Machine-learning estimates, not calculations

When Cd on Zr's site next to N on O's site in HfZrO4 [Pc] (an ordered alloy) is calculated with surrogate HSE06 hybrid DFT, the complex binding energy ((Cd_Zr-N_O)^{3-} from Cd_Zr^{2-} + N_O^{1-}, > 0 is attractive) is -0.34 eV.

When interstitial vanadium next to interstitial Cu in alpha-aluminum oxide [R-3c] is calculated with ML-predicted HSE06 hybrid DFT (remark: shallow levels aren't counted), the (6+/5+) charge transition level above the VBM is 0.12 eV.

We ran ML-predicted HSE06 hybrid DFT on Ga on Mo's site next to La on Mo's site in 2H-MoS2 [P63/mmc] and found that its complex binding energy ((Ga_Mo-La_Mo)^{0} from Ga_Mo^{0} + La_Mo^{0}, > 0 is attractive) is 1.24 eV.

When the Ni-N pair (Ni_i–N_i) in ferroelectric orthorhombic hafnia is calculated with estimated HSE06 hybrid DFT, the complex binding energy ((N_i-Ni_i)^{2+} from N_i^{1+} + Ni_i^{1+}, > 0 is attractive) is 0.45 eV.